{"formula": "NASICON-type NaHf2(AsO4)3", "case": "S_As defect, at the allowed chemical potentials that minimize its formation energy", "xc": "ML-r2SCAN with HSE06 band edges", "remark": "further charges may be stable", "formation energy with Fermi level in mid gap [eV]": 0.47}
{"formula": "TiN(001) bonded to HfO2(100) (polar orthorhombic hafnia type)", "xc": "ML-r2SCAN+rVV10 with HSE06 band edges", "electron barrier [eV]": 1.58}
{"formula": "Pb(001) bonded to Ca-ended orthorhombic perovskite-structured CaZrO3(010)", "xc": "ML-r2SCAN+rVV10 with HSE06 band edges", "electron barrier [eV]": 2.24}
{"formula": "NbGaSiOs", "sg": "P63/mmc", "case": "Ga–Si exchange defect, charge: 0", "xc": "ML-r2SCAN", "energy to exchange two nearby atoms [eV]": -0.04}
{"formula": "K2Cd2(SO4)3", "sg": "P213", "xc": "ML-r2SCAN", "remark": "without LO-TO splitting", "top optical phonon [cm-1]": 1228}
{"formula": "CaZr0.5Sn0.5O3/CaZrO3 on Ba0.5Ca0.5SnO3(001)", "xc": "an ML model of a dielectric-dependent hybrid + spin-orbit coupling", "remark": "this method failed a lab check", "electron barrier from the first layer into the second [eV]": -0.24}
{"formula": "amorphous Si51Zn36Ta13 oxide", "xc": "ML-r2SCAN+rVV10", "remark": "a learned potential made the glass", "formation energy [eV/atom]": -2.59}
{"formula": "rubidium copper oxide (Rb3Cu2O5)", "sg": "Cmcm", "xc": "ML-r2SCAN+U", "bulk modulus [GPa]": 25.7}
{"formula": "Rh(Bi) alloy at 550 K", "xc": "ML-r2SCAN", "free energy of segregation to grain boundaries [eV]": -0.94}
{"formula": "Ta-Sn-Ag compound TaSnAg2", "sg": "P4/mmm", "xc": "ML-r2SCAN", "plasma frequency [eV]": 4.71}
{"formula": "amorphous In66Si23W11 oxide", "xc": "ML-r2SCAN+rVV10", "remark": "a learned potential made the glass", "Young's modulus [GPa]": 88}
{"formula": "RuTe2", "sg": "Pa-3", "case": "F on Te's site", "xc": "ML-DD-RSH-CAM", "remark": "further charges may be stable", "transition level above valence band (+1/0) [eV]": 0.62}